Estimates from a network trained on simulations for possibly hypothetical materials (not first-principles results)

With ML-r2SCAN meta-GGA, we obtain for Mg4In7Ga [P-1] a predicted bandgap of 0.00 eV. With ML-r2SCAN with HSE06 band edges, we obtain for TaB2 on GaN(000-1) (remark: this method failed a lab check) a Schottky barrier height for electrons of 0.92 eV. Calculations on SbScSe$_{3}$ [P2$_{1}$/m] with ML-r2SCAN+D4 yield a ΔE$_{f}$ of -1.10 eV per atom. With ML-r2SCAN meta-GGA, we obtain for the (20-1) surface of Rb2PbThSe4 [P2/m] an ionisation energy of 4.03 eV. Calculations on the CaO$_{6}$PdSr$_{3}$(-221) surface [P1] (from the bulk band edges) with ML-r2SCAN meta-GGA yield an ionisation energy of 3.98 eV. Calculations on a dilute Se solute in Pt [Fm-3m] with ML-r2SCAN meta-GGA yield an enthalpy of dissolution of the solute from its elemental form of 1.38 eV. Calculations on an InGaAs (In fraction 0.9375)/InAlAs (In fraction 0.5625) heterostructure, pseudomorphic on GaSb(110) with ML-HSE06+SOC (remark: this method failed a lab check) yield an E$_{c}$(second layer) - E$_{c}$(first layer) of 0.40 eV. Calculations on Ga(010) on Ta-terminated Ta$_{2}$AlC(0001) with ML-r2SCAN+rVV10 (remark: this method failed a lab check) yield a work of separation of 3.75 J/m2. With ML-r2SCAN meta-GGA, we obtain for Ca and Rh on each other's sites in BCaRh$_{2}$Zn$_{2}$ [P4/mmm] (charge: 0) a defect formation energy E$_{form}$ of a closely spaced antisite pair of 3.82 eV. With ML-r2SCAN+rVV10, we obtain for a-As$_{26}$Ge$_{11}$Se$_{54}$Ti$_{9}$ (remark: a learned potential made the glass) a mass density (ρ) of 4.35 g/cc. With ML-HSE06 hybrid DFT, we obtain for Al incorporated on the Mg sublattice in Mg$_{2}$O$_{3}$Zn [P-3m1] (remark: further charges may be stable) a transition level ε(+/0) measured from the VBM of 5.01 eV. Calculations on the (110) surface of Nb3Fe6P4Ir5 [P4mm] with ML-r2SCAN meta-GGA yield an electron work function of 4.44 eV. With ML-r2SCAN+rVV10, we obtain for Fm-3m Rb2Se(111) on I4/mmm Bi2O2Se(112) (remark: this method failed a lab check) a work of separation of 0.54 J/m2. With an ML model of a calculation of effective masses (r2SCAN on HSE06+D3's structure, without spin-orbit coupling), we obtain for BrGeI [R-3m] a direction-averaged hole mass of 1.55 m₀. With ML-r2SCAN+rVV10, we obtain for TiC(100) [Fm-3m] on a TiS$_{2}$(0001) [P-3m1] substrate (remark: this method failed a lab check) a work of separation of 0.70 J/m2. With ML-r2SCAN+rVV10 with HSE06 band edges, we obtain for the TiN(110)–1L-GeS interface (remark: this method failed a lab check) a Schottky barrier height for electrons of 1.23 eV. Calculations on a-Ti$_{0.55}$Si$_{0.45}$O$_{1.021}$N$_{0.653}$ with ML-HSE06 hybrid DFT (remark: a learned potential made the glass) yield a predicted electronic band gap taking tail states into account of 2.84 eV. Calculations on monolayer GaTe on CoSi2(111) with ML-r2SCAN+rVV10 with HSE06 band edges (remark: this method failed a lab check) yield a Schottky barrier height for electrons of 1.27 eV. Calculations on S$_{3}$Sr$_{13}$Te$_{10}$ [R3] (temperature: 300) with ML-r2SCAN+rVV10 yield a mean κ$_{lat}$ at room temperature with no phonon–isotope scattering (r2SCAN phonon BTE) of 1.78 W m-1 K-1. With ML-r2SCAN meta-GGA, we obtain for the AgBr$_{3}$Mn$_{3}$Se$_{4}$Si(01-11) surface [P3m1] a surface energy per unit area of 0.22 J/m2. Calculations on amorphous 46In$_{2}$O$_{3}$–54SnO$_{2}$ (mol%) with ML-r2SCAN+rVV10 (remark: a learned potential made the glass) yield a mass density (ρ) of 6.78 g/cc. Calculations on the BaCaFe$_{4}$O$_{8}$(0001) surface [P-31m] (from the bulk band edges) with ML-r2SCAN+U yield an ionisation energy of 4.43 eV. Calculations on F$_{2}$Mg$_{4}$O$_{7}$Si$_{2}$ [P2$_{1}$/c] (300 K) with ML-r2SCAN meta-GGA yield a phonon thermal conductivity of the isotopically pure crystal of 9.5 W m-1 K-1. With ML-HSE06+SOC, we obtain for an InGaAs (In fraction 0.25)/Si$_{0.8125}$Ge$_{0.0625}$Sn$_{0.125}$ heterostructure, pseudomorphic on Ge(001) (remark: this method failed a lab check) an E$_{c}$(second layer) - E$_{c}$(first layer) of -0.11 eV. Calculations on the NbSe$_{2}$–1L-SnSe$_{2}$ interface with ML-r2SCAN+rVV10 with HSE06 band edges (remark: this method failed a lab check) yield a Schottky barrier height for electrons of 0.61 eV. Calculations on BiF$_{4}$Rb [Pnma] with ML-r2SCAN meta-GGA yield a ΔE$_{f}$ of -2.79 eV per atom. Calculations on the Sc$_{2}$Pt/Si(001) metal-semiconductor junction, with interfacial Hf with ML-r2SCAN with HSE06 band edges (remark: this method failed a lab check) yield a Schottky barrier height for electrons of 0.15 eV. With ML-r2SCAN+rVV10, we obtain for Mg(0001) [P6$_{3}$/mmc] on an AlN(10-10) [P6$_{3}$mc] substrate, lattice match 2 (remark: this method failed a lab check) a work of separation of 1.54 J/m2. With ML-r2SCAN+rVV10, we obtain for a-Sr$_{31}$Ti$_{25}$Te$_{44}$ (remark: a learned potential made the glass) a modulus of elasticity in tension of 33.9 GPa. Calculations on a neutral N vacancy defect in CrHf$_{3}$N$_{2}$ [P6$_{3}$/mmc] (N-rich conditions) with ML-r2SCAN meta-GGA yield a formation energy E$_{f}$ of 4.00 eV. With ML-r2SCAN+rVV10, we obtain for InTe$_{3}$YZn [Pnma] a predicted bandgap of 1.06 eV. Calculations on C$_{18}$H$_{20}$Zn$_{2}$N$_{10}$O$_{12}$ [P-1] with ML-r2SCAN+rVV10 yield a compression modulus of 24.0 GPa.